Estimated by a model fitted to DFT

Compound  Space group  Case  Method  Result
SiGe  F-43m  interstitial Ni atom carrying total charge 0, ordered zinc-blende  ML-predicted r2SCAN  rate-limiting migration barrier 0.57 eV
zinc-blende CdTe  -  interstitially diffusing Nb with charge +1  estimated HSE06  migration barrier 1.01 eV